According to ML-r²SCAN, tetragonal Y2O2(SO4) (I-42m) has an electronic permittivity by r2SCAN of 3.4.

According to ML-HSE06, monoclinic AlSb3Se12O4 (P21) has an electronic permittivity of 6.9.